Estimates for ideal, clean interfaces

Calculations on tetragonal Nb3Si (100) deposited on cubic YRh2 (100) with estimated r2SCAN+rVV10 yield an ideal work of separation (W_sep) of 4.39 J m⁻².